Machine-learning estimates, not calculations

According to surrogate r2SCAN+rVV10, I4/m Ti4O5(100) on Pm-3m RbCaF3(100) (remark: this method failed a lab check: work of separation) has a work of separation of 1 J/m².